Estimates, from a fitted model

Students should remember that Cs4NaPd2Br13 has an ML-estimated refractive index n of 2.3. Students should remember that F$_4$KRbZn has an ML-estimated refractive index n of 1.4.